# Estimates from a network trained on simulations for known or invented materials (not first-principles results)

With ML-HSE06 + spin-orbit coupling, we obtain for the InAs<sub>1−x</sub>P<sub>x</sub> (x = 0.875)/InP<sub>1−x</sub>Sb<sub>x</sub> (x = 0.3125) heterojunction on a (001) GaSb substrate (remark: this method failed a lab check) an E<sub>v</sub>(InAs<sub>0.125</sub>P<sub>0.875</sub>) - E<sub>v</sub>(InP<sub>0.6875</sub>Sb<sub>0.3125</sub>) of -0.32 eV.